Machine-learning estimates, not calculations

P63/mmc Pt2B(0001) on F-43m CdSe(111)A | surrogate r²SCAN+rVV10 (remark: this method failed a lab check: work of separation) | work of separation 1.34 J/m²
rhombohedral Y<sub>2</sub>C(0001) deposited on cubic InSb(110) | surrogate r²SCAN+rVV10 (remark: this method failed a lab check: work of separation) | work of separation 1.9 J/m²
cubic Ge(100) deposited on tetragonal SrWO<sub>4</sub>(101) | surrogate r²SCAN+rVV10 | work of separation 0.45 J/m²
CoAl(110) on B-ended VB2(0001) (aluminium diboride structure) | surrogate r²SCAN+rVV10 (remark: this method has passed no lab check, and failed one on pairs that react) | work of separation 4.07 J/m²
Ir(001) deposited on HfSiO<sub>4</sub>(100) | surrogate r²SCAN+rVV10 (remark: this method failed a lab check: a work of adhesion's change between two substrates) | work of separation 1.12 J/m²
Fm-3m Al(111) on P63/mmc Dy(10-10) | surrogate r²SCAN+rVV10 | work of separation 2.33 J/m²
C2/m Ni3Sn4(001) on Pm-3m MgPd(100) | surrogate r²SCAN+rVV10 | work of separation 2.72 J/m²
orthorhombic Cu<sub>2</sub>GeTe<sub>3</sub>(101) deposited on orthorhombic FeAl<sub>6</sub>(001) | surrogate r²SCAN+rVV10 | work of separation 1.71 J/m²
cubic V<sub>3</sub>Ge(100) deposited on monoclinic MgWO<sub>4</sub>(010) | surrogate r²SCAN+rVV10 (remark: this method failed a lab check: work of separation) | work of separation 1.73 J/m²
tetragonal CuAl<sub>2</sub>(110) deposited on tetragonal MgGeAs<sub>2</sub>(110) | surrogate r²SCAN+rVV10 (remark: this method failed a lab check: work of separation) | work of separation 1.2 J/m²
trigonal BaMg<sub>2</sub>P<sub>2</sub>(0001) deposited on trigonal TiS<sub>2</sub>(0001) | surrogate r²SCAN+rVV10 | work of separation 0.72 J/m²
orthorhombic Y<sub>3</sub>Ge<sub>5</sub>(001) deposited on tetragonal Sn(110) | surrogate r²SCAN+rVV10 | work of separation 1.28 J/m²
cubic Ir(100) deposited on hexagonal La(0001) | surrogate r²SCAN+rVV10 | work of separation 4.73 J/m²
orthorhombic V<sub>2</sub>C(010) deposited on tetragonal AgYTe<sub>2</sub>(100) | surrogate r²SCAN+rVV10 (remark: this method failed a lab check: work of separation) | work of separation 1.98 J/m²
tetragonal PdHg(101) deposited on rhombohedral MgTiO<sub>3</sub>(10-14) | surrogate r²SCAN+rVV10 (remark: this method failed a lab check: work of separation) | work of separation 0.67 J/m²
TiSi<sub>2</sub>(001) [Fddd] deposited on cubic Ni(100) | surrogate r²SCAN+rVV10 | work of separation 5.05 J/m²
Al<sub>3</sub>Sc(111) deposited on SrO-terminated SrTiO<sub>3</sub>(001) | surrogate r²SCAN+rVV10 (remark: this method failed a lab check: a work of adhesion's change between two substrates) | work of separation 0.89 J/m²
tetragonal Na<sub>2</sub>HgO<sub>2</sub>(001) deposited on tetragonal SnO<sub>2</sub>(101) | surrogate r²SCAN+rVV10 | work of separation 0.52 J/m²
cubic CoSi<sub>2</sub>(111) deposited on tetragonal K<sub>2</sub>HgO<sub>2</sub>(001) | surrogate r²SCAN+rVV10 (remark: this method failed a lab check: work of separation) | work of separation 0.63 J/m²
I4/mmm NbPd3(112) on Pm-3m Ni3Si(111) | surrogate r²SCAN+rVV10 | work of separation 3.98 J/m²
Cu<sub>3</sub>Au(111) deposited on GaN(11−20) | surrogate r²SCAN+rVV10 (remark: this method failed its lab check) | work of separation 1.61 J/m²
cubic ZnSe(110) deposited on tetragonal Sr<sub>3</sub>Ti<sub>2</sub>O<sub>7</sub>(001) | surrogate r²SCAN+rVV10 | work of separation 0.63 J/m²
rhombohedral Bi(0001) deposited on hexagonal MoSe<sub>2</sub>(0001) | surrogate r²SCAN+rVV10 (remark: this method failed a lab check: work of separation) | work of separation 0.36 J/m²
hexagonal Ru(0001) deposited on cubic Ge(110) | surrogate r²SCAN+rVV10 (remark: this method failed a lab check: work of separation) | work of separation 3.43 J/m²